{"compound": "CdS/In0.0625Al0.9375As0.1875P0.8125 heterostructure on InP(001)", "method": "ML-HSE06 + spin-orbit coupling", "remark": "this method failed a lab check", "valence-band edge of the first layer above that of the second layer [eV]": -0.9}
{"compound": "Ge/Si0.3125Ge0.625Sn0.0625 on Si0.25Ge0.75(001)", "method": "ML-HSE06 + spin-orbit coupling", "remark": "this method failed a lab check", "valence-band edge of the first layer above that of the second layer [eV]": 0.2}
{"compound": "In0.5625Ga0.4375P/GaAs heterostructure on In0.75Al0.25As(001)", "method": "ML-HSE06 + spin-orbit coupling", "remark": "this method failed a lab check", "valence-band edge of the first layer above that of the second layer [eV]": -0.4}
{"compound": "Si0.78125Ge0.125Sn0.09375/Si0.5Ge0.5 heterostructure on Ge(001)", "method": "ML-HSE06 + spin-orbit coupling", "remark": "this method failed a lab check", "valence-band edge of the first layer above that of the second layer [eV]": -0.1}